Machine-learning estimates, not calculations

Task: estimate the estimated r2SCAN+rVV10 result for Ni(001)/VSi₂(0001) (remark: this method has passed no lab check, and failed one on pairs that react).
Answer: work of separation W_sep 4.92 J m-2

Task: estimate the estimated r2SCAN+rVV10 result for the face-centered cubic Rh(100)/hexagonal Hf₅Ge₃(10-11) interface.
Answer: work of separation W_sep 5.14 J m-2